According to ML-r2SCAN+rVV10, monolayer HfSe2 on Y(10-10) has a work of separation without relaxation of 2.08 J/m^2.
At the ML-r2SCAN+rVV10 level, PtTe2/monolayer SnSe2 shows a work of separation without relaxation of 0.31 J/m^2.